Surrogate-model predictions

orthorhombic CaTi₂O₄ (021) grown on cubic LaZn (110) by ML-estimated r²SCAN+rVV10 → work of separation 2.7 J/m²
Cu(111) on MoSi2(101) (molybdenum disilicide structure) by ML-estimated r²SCAN+rVV10 (remark: this method has passed no lab check, and failed one on pairs that react) → work of separation 3.5 J/m²
orthorhombic FeP₂ (001) grown on orthorhombic ZrO₂ (210) by ML-estimated r²SCAN+rVV10 → work of separation 1.6 J/m²
Pm-3n W(100) on Fm-3m Co2MnGa(100) by ML-estimated r²SCAN+rVV10 → work of separation 5.6 J/m²
tetragonal Mo₅Si₃ (101) grown on trigonal SrMg₂Bi₂ (0001) by ML-estimated r²SCAN+rVV10 (remark: this method failed a lab check: work of separation) → work of separation 1.7 J/m²
hexagonal Pm (0001) grown on cubic Si (100) by ML-estimated r²SCAN+rVV10 (remark: this method failed a lab check: work of separation) → work of separation 2.8 J/m²
cubic SrTl (100) grown on hexagonal TaGe₂ (101̄0) by ML-estimated r²SCAN+rVV10 → work of separation 2 J/m²
cubic Na (100) grown on cubic InAs (110) by ML-estimated r²SCAN+rVV10 (remark: this method failed a lab check: work of separation) → work of separation 1 J/m²